Estimated by a model fitted to DFT

Li(110)–rock salt-type KBr(110) interface by surrogate r2SCAN+rVV10 (remark: this method failed a lab check: a work of adhesion's change between two substrates) => work of separation 0.36 J/m²
orthorhombic AlInN$_{2}$(110) [wurtzite (10-10)]/tetragonal SnO$_{2}$(110) by surrogate r2SCAN+rVV10 => work of separation 1.43 J/m²
hexagonal V$_{2}$AlC(0001)/ilmenite-type CaSnO$_{3}$(0001) by surrogate r2SCAN+rVV10 (remark: this method failed a lab check: work of separation) => work of separation 0.59 J/m²
rock-salt MgO(100)/chalcopyrite CuBS$_{2}$(103) by surrogate r2SCAN+rVV10 => work of separation 0.52 J/m²
Pnna BiTaO4(010) on Cmcm Ta3N5(110) by surrogate r2SCAN+rVV10 => work of separation 1.02 J/m²
CsCl-type TbZn(110)/cubic ThN(100) by surrogate r2SCAN+rVV10 => work of separation 2.01 J/m²
orthorhombic GeAsSe(001)/cubic Cs$_{2}$PbCl$_{6}$(100) by surrogate r2SCAN+rVV10 => work of separation 0.13 J/m²
Fm-3m Cu(100) on Fm-3m ZrB12(110) by surrogate r2SCAN+rVV10 => work of separation 3.7 J/m²
C15 PrMg$_{2}$(111)/cubic HfW$_{2}$(110) by surrogate r2SCAN+rVV10 => work of separation 3.26 J/m²
Fd-3m LiGa(111) on I4/mmm Mn2Au(103) by surrogate r2SCAN+rVV10 => work of separation 1.65 J/m²
P63/mmc Mo2GaC(0001) on P-3m1 MgO2H2(0001) by surrogate r2SCAN+rVV10 (remark: this method failed a lab check: work of separation) => work of separation 0.77 J/m²
V(110)–Sr-terminated orthorhombic perovskite-type SrHfO$_{3}$(101) interface by surrogate r2SCAN+rVV10 (remark: this method failed a lab check: a work of adhesion's change between two substrates) => work of separation 1.73 J/m²
Au(111) on Ti-ended Ti2AlC(0001) (211 MAX structure) by surrogate r2SCAN+rVV10 (remark: this method has passed no lab check, and failed one on pairs that react) => work of separation 4.29 J/m²
cubic YZn(110)/α2-Ti$_{3}$Al(10$\bar{1}$0) by surrogate r2SCAN+rVV10 => work of separation 2.95 J/m²
cubic SrPd$_{2}$(111)/hexagonal Pd$_{2}$Si(0001) by surrogate r2SCAN+rVV10 => work of separation 2.31 J/m²
tetragonal InGaAs$_{2}$(100) [zincblende (110)]/cubic ZnAl$_{2}$O$_{4}$(110) by surrogate r2SCAN+rVV10 => work of separation 1.15 J/m²
orthorhombic CoB(001)/monoclinic As$_{2}$Te$_{3}$(100) by surrogate r2SCAN+rVV10 (remark: this method failed a lab check: work of separation) => work of separation 1.75 J/m²
CsCl-type TbZn(100)/rhombohedral RbDyO$_{2}$(0001) by surrogate r2SCAN+rVV10 (remark: this method failed a lab check: work of separation) => work of separation 0.66 J/m²
Au(001)–K-terminated cubic perovskite-type KMgF$_{3}$(001) interface by surrogate r2SCAN+rVV10 (remark: this method failed a lab check: a work of adhesion's change between two substrates) => work of separation 0.37 J/m²
Co(0001) on MoSi2(110) (molybdenum disilicide structure) by surrogate r2SCAN+rVV10 (remark: this method has passed no lab check, and failed one on pairs that react) => work of separation 4.08 J/m²
tetragonal CoPt(001)/hexagonal ZnO(0001)B by surrogate r2SCAN+rVV10 (remark: this method failed a lab check: work of separation) => work of separation 2.5 J/m²
orthorhombic SrH$_{2}$(100)/hexagonal CdS(10$\bar{1}$0) by surrogate r2SCAN+rVV10 => work of separation 0.95 J/m²
cubic YIr$_{2}$(110)/tetragonal Ti$_{3}$Ge(110) by surrogate r2SCAN+rVV10 => work of separation 4.3 J/m²
P-421c Pd4Se(001) on Pnma Co2Si(001) by surrogate r2SCAN+rVV10 => work of separation 4.04 J/m²